Task: estimate the ML-r2SCAN with hybrid band edges result for the a-MgO0.86N0.1/InGaAs2 heterojunction (remark: a learned potential made the glass; this method failed a lab check).
Answer: electron barrier height 1.83 eV

Q: What does ML-r2SCAN+rVV10 give for the (0 3 2) surface of Cd3Zn2SSe4 [P1, No. 1]?
A: The surface energy γ is 0.50 J/m^2.

Task: estimate the ML-r2SCAN+rVV10 result for Pm-3m MgAg(100) on F-43m TaRuSb(110) (remark: this method failed a lab check).
Answer: work of separation 2.21 J/m^2

Task: estimate the ML-DFT-r2SCAN result for Pt3In on a ZnTe(110) substrate.
Answer: specific interfacial energy 0.69 J/m^2

Q: What does ML-DFT-HSE06 give for Ga2MoO5 (gallium molybdenum oxide) [P-3, No. 147]?
A: The predicted E_gap is 1.38 eV.

Q: What does ML-r2SCAN with HSE06 band edges give for Ti4P3 on GaAs(110) (remark: this method failed a lab check)?
A: The n-type barrier height is 0.56 eV.

Task: estimate the ML-r2SCAN+rVV10 result for amorphous MgO–Ta2O5–ZrO2 (85.7 mol% MgO, 5.8 mol% Ta2O5, 8.5 mol% ZrO2) (remark: a learned potential made the glass).
Answer: material density 4.26 g/cm^3

Q: What does ML-DFT-r2SCAN give for the Mg-Rh-Cu-In compound MgRhCuIn [Pmmm, No. 47]?
A: The predicted E_gap is 0.00 eV.

Task: estimate the ML-r2SCAN+rVV10 with HSE06 band edges result for Os(0001) bonded to anatase-type TiO2(101).
Answer: n-type barrier height 0.32 eV

Task: estimate the ML-DFT-r2SCAN result for the (0 1 0) surface of SrGe2O5 [Cmcm, No. 63].
Answer: E_vac − E_VBM 5.94 eV

Q: What does ML-DFT-r2SCAN give for the Zr-Pt-Bi compound Zr6PtBi [Pm-3, No. 200]?
A: The shear modulus is 52 GPa.

Q: What does ML-DFT-HSE06 give for Sc3Ge2Sb3S4 [P-3m1, No. 164]?
A: The predicted E_gap is 0.05 eV.